Surrogate-model predictions

{"compound": "α-Al2O3", "system": "extra, interstitial Na atom beside a vacancy on the Al site", "method": "ML-HSE06", "association energy for v_Al(-3) + Na_i(+1) → v_Al–Na_i(-2) [eV]": 2.83}
{"compound": "ZnTe", "space_group": "F-43m", "system": "interstitially diffusing B carrying total charge +3, zinc-blende", "method": "ML-HSE06", "migration barrier [eV]": 1}
{"compound": "diamond", "system": "F substituting for C with interstitial N as its nearest neighbour", "method": "ML-HSE06", "association energy for F_C(+1) + N_i(+1) → F_C–N_i(+2) [eV]": 4.68}
{"compound": "w-AlN", "system": "Te_N-H_i complex", "method": "ML-predicted HSE06", "binding energy for all-neutral constituents [eV]": 3.98}
{"compound": "beta-Si3N4", "system": "Br on the N sublattice and Si occupying one N site on neighbouring sites", "method": "ML-predicted HSE06", "binding energy (positive if they attract) (Br_N(-2) + Si_N(-1) → Br_N–Si_N(-3)) [eV]": 0.06}
{"compound": "CdTe", "space_group": "F-43m", "system": "platinum migration by the interstitial mechanism, zinc-blende, charge 0", "method": "ML-estimated r2SCAN", "migration enthalpy [eV]": 0.59}
{"compound": "monoclinic Ga2O3", "system": "substitutional Mg on the Ga site paired with an extra Cl atom between lattice sites at nearest-neighbour distance", "method": "ML-HSE06", "energy lowering upon pairing, Mg_Ga(0) + Cl_i(+1) → Mg_Ga–Cl_i(+1) [eV]": 0.73}
{"compound": "m-HfO2", "system": "1NN complex of an empty Hf lattice site with Te substituting for O", "method": "ML-HSE06", "binding energy for Te_O(0) + v_Hf(-2) → Te_O–v_Hf(-2) [eV]": 5.58}
{"compound": "4H-SiC", "system": "C-site I with an adjacent C vacancy in the -1 charge state", "method": "estimated r2SCAN", "activation energy for migration [eV]": 4.38}
{"compound": "monoclinic ZrO2", "system": "La on Zr's site next to Sb on Zr's site", "method": "estimated HSE06", "fixed-charge binding energy for La_Zr(-1) + Sb_Zr(+1) → La_Zr–Sb_Zr(0) [eV]": 0.42}
{"compound": "diamond cubic Si", "space_group": "Fd-3m", "system": "Sb at a site normally held by Si as a nearest neighbour of the Fe_i defect", "method": "ML-estimated HSE06", "binding energy evaluated at the conduction band's bottom [eV]": 0}
{"compound": "hexagonal La2O3", "space_group": "P-3m1", "system": "C on La's site next to interstitial O", "method": "surrogate HSE06", "pair binding energy at total charge +1 [eV]": 0.14}
{"compound": "c-In2O3", "system": "Sc_In-Sn_In complex", "method": "estimated HSE06", "equilibrium binding energy at the host's own trapped hole's level [eV]": -0.2}
{"compound": "α-quartz SiO2", "system": "F on O's site next to interstitial Li", "method": "ML-HSE06", "energy lowering upon pairing, F_O(+1) + Li_i(+1) → F_O–Li_i(+2) [eV]": -1.11}
{"compound": "zinc-blende GaAs", "space_group": "F-43m", "system": "Cl_As-Cr_i complex", "method": "ML-estimated HSE06", "remark": "shallow levels aren't counted", "ε(+2/+1) − E_V [eV]": 0.78}
{"compound": "bixbyite Sc2O3", "system": "nearest-neighbour configuration of substitutional Ta on the Sc site and K occupying one Sc site", "method": "ML-HSE06", "remark": "shallow levels aren't counted", "+2/0 level, VBM-referenced [eV]": 0.98}
{"compound": "GaSb", "system": "+1 state of Zr on interstitial sites, zinc-blende", "method": "ML-predicted r2SCAN", "long-range migration barrier [eV]": 1.59}
{"compound": "rutile (TiO2)", "system": "nearest-neighbour pair of In substituting for Ti and substitutional As on the O site", "method": "ML-estimated HSE06", "remark": "shallow levels aren't counted", "energy of the +4/+2 transition above the valence band top [eV]": 1.86}
{"compound": "wurtzite GaN", "system": "Ba on Ga's site next to Ti on Ga's site", "method": "ML-HSE06", "remark": "shallow levels aren't counted", "distance of the +1/0 level below the conduction band [eV]": 2.55}
{"compound": "ZnS", "space_group": "F-43m", "system": "Cu hopping via vacancies, zinc-blende, on Zn's site, paired with a vacancy of Zn, charge -3", "method": "ML-HSE06", "migration energy [eV]": 1.36}
{"compound": "zinc-blende InP", "space_group": "F-43m", "system": "Cd_In substitutional defect in the first coordination shell of substitutional Li on the In site", "method": "surrogate HSE06", "complex binding energy, Cd_In(-1) + Li_In(0) + h⁺ → Cd_In–Li_In(0) [eV]": 0.57}
{"compound": "InGaZnO4", "space_group": "P2/m", "system": "complex of Ti at a Ga site and a Zn atom occupying a Ga site, an ordered alloy", "method": "ML-estimated HSE06", "remark": "shallow levels aren't counted", "transition level above valence band (+1/0) [eV]": 0.25}
{"compound": "2H-WSe2", "space_group": "P63/mmc", "system": "titanium in place of one tungsten atom beside niobium replacing a tungsten atom", "method": "ML-estimated HSE06", "pair binding energy for a Fermi level at the conduction band's bottom [eV]": -1.05}
{"compound": "cubic GaP", "system": "Br replacing a P atom next to C substituting for P", "method": "estimated HSE06", "defect-pair binding energy for Br_P(+1) + C_P(-1) → Br_P–C_P(0) [eV]": 0.48}